These calculated values have been blurred a little, so none is exact.

The solute-vacancy binding energy (positive = attractive) for diffusion of copper-site ruthenium via copper vacancies in fcc Cu, according to approximate DFT (r2SCAN), is 0.07 eV.
This section concerns vanadium migration by the vacancy mechanism in Ru (P63/mmc, hcp, on Ru's site, paired with a vacancy of Ru), whose solute-vacancy binding energy (positive = attractive) in approximate DFT (r2SCAN) is -0.06 eV.
Evaluating the solute-vacancy binding energy (positive = attractive) for diffusion of iridium-site tantalum via iridium vacancies in fcc Ir with approximate DFT (r2SCAN) gives -0.16 eV.
For W migration by the vacancy mechanism in Pt (Fm-3m, fcc, on Pt's site, paired with a vacancy of Pt), we find the approximate DFT (r2SCAN) solute-vacancy binding energy (positive = attractive) to be 0.14 eV.
In the approximate DFT (r2SCAN) description of diffusion of molybdenum-site gallium via molybdenum vacancies in bcc Mo, the solute-vacancy binding energy (positive = attractive) is about 0.4 eV.
For diffusion of titanium-site manganese via titanium vacancies in hcp Ti, we find the approximate DFT (r2SCAN) solute-vacancy binding energy (positive = attractive) to be 0.14 eV.
System: diffusion of iridium-site vanadium via iridium vacancies in fcc Ir; functional: approximate DFT (r2SCAN); solute-vacancy binding energy (positive = attractive): -0.2 eV.
The approximate DFT (r2SCAN) value of the solute-vacancy binding energy (positive = attractive) for diffusion of aluminum-site germanium via aluminum vacancies in fcc Al is 0.19 eV.
This section concerns diffusion of iridium-site chromium via iridium vacancies in fcc Ir, whose solute-vacancy binding energy (positive = attractive) in approximate DFT (r2SCAN) is about -0.21 eV.
Entry for diffusion of niobium-site tungsten via niobium vacancies in bcc Nb: approximate DFT (r2SCAN) solute-vacancy binding energy (positive = attractive) = about 0.08 eV.
For Zn migration by the vacancy mechanism in Ti (P63/mmc, hcp, on Ti's site, paired with a vacancy of Ti), the approximate DFT (r2SCAN) solute-vacancy binding energy (positive = attractive) is about 0.0 eV.
In the case of diffusion of aluminum-site palladium via aluminum vacancies in fcc Al, the solute-vacancy binding energy (positive = attractive) from approximate DFT (r2SCAN) is about 0.11 eV.
For the solute-vacancy binding energy (positive = attractive) for diffusion of platinum-site chromium via platinum vacancies in fcc Pt (remark: In r2SCAN the guest polarises the host, so that the supercell has 14 Bohr magnetons at the lowest form, and 8 at the saddle), the approximate DFT (r2SCAN) value is about 0.05 eV.
Density functional theory with approximate DFT (r2SCAN) puts the solute-vacancy binding energy (positive = attractive) for diffusion of gold-site magnesium via gold vacancies in fcc Au at about 0.03 eV.
Entry for diffusion of molybdenum-site copper via molybdenum vacancies in bcc Mo: approximate DFT (r2SCAN) solute-vacancy binding energy (positive = attractive) = about 0.14 eV.
Here the solute-vacancy binding energy (positive = attractive) for diffusion of platinum-site cobalt via platinum vacancies in fcc Pt (remark: In r2SCAN the guest polarises the host, so that the supercell has 24 Bohr magnetons at the lowest form, and 20 at the saddle; The program warned of saddle_point at the lowest form or on the highest hop, so an electronic state may not be the lowest) is given by approximate DFT (r2SCAN) as 0.05 eV.
Approximate DFT (r2SCAN) predicts the solute-vacancy binding energy (positive = attractive) for diffusion of iridium-site palladium via iridium vacancies in fcc Ir to be 0.05 eV.
Within approximate DFT (r2SCAN), the solute-vacancy binding energy (positive = attractive) for diffusion of ruthenium-site nickel via ruthenium vacancies in hcp Ru comes to about 0.18 eV.
